Please note that all values here are machine-learned estimates of the indicated method's results, not actual calculations or measurements. Some random noise has been added.

For the Nb (110)-on-TiO2-ended cubic perovskite-structured BaTiO$_3$ (001) interface carrying a sheet density of 5.3e14 boron atoms per cm² (remark: not checked against measurements), the relaxed work of separation expected from ML-estimated r2SCAN is 2.55 J/m^2.
With the ML-estimated r²SCAN+rVV10 functional, the separation energy per unit area (after relaxation, impurity kept on the side that minimizes the energy) for the Ca (111)/rock salt-structured TiN (110) interface with a sheet density of 3.0e14 nitrogen atoms per cm² (remark: this method has passed no lab check, and failed one on pairs that react) works out to about 2.83 J/m^2.
With the ML-estimated r2SCAN functional, the relaxed separation work (lower of the values for leaving the impurity on the film or on the substrate) for the Ta (110)/Al$_2$O$_3$ (11$\bar{2}$0) (corundum type) interface after the addition of chlorine at a coverage of 2/3 ML (remark: not checked against measurements) works out to about 0.1 J/m^2.
The predicted relaxed interfacial work of separation for the Nb (110)-on-Ti-ended 211 MAX-structured Ti$_2$AlN (0001) interface carrying boron at 6.5 atoms per nm² (remark: not checked against measurements), using ML-estimated r2SCAN, is 5.51 J/m^2.
The relaxed film-substrate work of separation that ML-estimated r2SCAN assigns to a film of Ag (111) on Mn5Si3-structured Ti$_5$Si$_3$ (10$\bar{1}$0) with 13.2 atoms/nm² of nitrogen at the interface (remark: not checked against measurements) is 0.8 J/m^2.
The relaxed interfacial work of separation obtained with ML-estimated r²SCAN+rVV10 for TiO$_2$ (110) (rutile type) covered first with 9.1e14 carbon atoms per square centimetre and then with Zn (0001) (remark: this method failed a lab check: a work of adhesion's change between two substrates) is about 1.24 J/m^2.
ML-estimated r²SCAN+rVV10 predicts the separation energy per unit area (after relaxation, impurity kept on the side that minimizes the energy) for the Sn (100)/TaN (10$\bar{1}$1) (ε-TaN type) stack with an amount of magnesium equivalent to 1.08 ML between the layers (remark: this method has passed no lab check, and failed one on pairs that react) to be about 1.8 J/m^2.
Density functional theory with ML-estimated r²SCAN+rVV10 puts the relaxed separation work (lower of the values for leaving the impurity on the film or on the substrate) for Na (110) in contact with N-ended TaN (11$\bar{2}$1) (ε-TaN type) across an interface containing boron at an areal density of 9.5 nm^-2 (remark: this method has passed no lab check, and failed one on pairs that react) at 1.5 J/m^2.
The predicted relaxed separation work (lower of the values for leaving the impurity on the film or on the substrate) for rhombohedral MoB2-structured MoB$_2$ (10$\bar{1}$4) covered first with manganese at a dose of 1.0e15 cm^-2 and then with Be (0001) (remark: this method has passed no lab check, and failed one on pairs that react), using ML-estimated r²SCAN+rVV10, is 4.97 J/m^2.
For the NiAl (110)/bixbyite-structured Sc$_2$O$_3$ (110) boundary decorated with fluorine at an areal density of 11.7 nm^-2 (remark: this method failed a lab check: a work of adhesion's change between two substrates), the interfacial work of separation at the ML-estimated r²SCAN+rVV10 level of theory is about 1.75 J/m^2.
Entry for the NiAl (110)/ζ-Fe2N-structured Mo$_2$C (111) stack with a sheet density of 6.1e14 carbon atoms per cm² between the layers (remark: not checked against measurements): ML-estimated r2SCAN relaxed separation energy per unit area = 2.20 J/m^2.
Estimated relaxed separation energy per unit area for the Cr (110)-on-MnP-structured NiGe (210) interface carrying 8.0 silicon atoms per square nanometre (remark: not checked against measurements) (ML-estimated r2SCAN): 2.38 J/m^2.
For Be (0001) bonded to fluorite-structured NiSi$_2$ (110) with boron at 9.8 atoms per nm² in between (remark: not checked against measurements), the relaxed interfacial work of separation at the ML-estimated r2SCAN level of theory is 1.84 J/m^2.
The ML-estimated r²SCAN+rVV10 number for the relaxed adhesion energy (work per area to split the interface, minimized over which surface keeps the impurity) of Au (111) in contact with rock salt-structured KCl (001) across an interface containing boron at a dose of 1.2e15 cm^-2 (remark: this method failed a lab check: a work of adhesion's change between two substrates) is about 0.34 J/m^2.
The table lists the ML-estimated r2SCAN work of separation for Pb (111) on ZrO$_2$ ($\bar{1}$11) (baddeleyite type) with 3.0e14 titanium atoms per square centimetre trapped beneath the film (remark: not checked against measurements) as about 0.56 J/m^2.
The ML-estimated r2SCAN value of the work of separation (relaxed, with the impurity staying on whichever surface gives the lower energy) for Au (001) deposited over carbon at 11.4 atoms per nm² on C-ended tungsten carbide-structured WC (0001) (remark: not checked against measurements) is 0.2 J/m^2.
Within the ML-estimated r2SCAN approximation, the relaxed separation energy per unit area for C-ended tungsten carbide-structured WC (0001) coated with Cu (001), with 0.12 ML of sulfur at the boundary (remark: not checked against measurements) takes the value 3.3 J/m^2.
This section concerns the interface between Bi (0001) and molybdenum disilicide-structured MoSi$_2$ (101) containing sulfur at a dose of 2.8e14 cm^-2 (remark: this method has passed no lab check, and failed one on pairs that react), whose relaxed separation work (lower of the values for leaving the impurity on the film or on the substrate) in ML-estimated r²SCAN+rVV10 is 0.65 J/m^2.
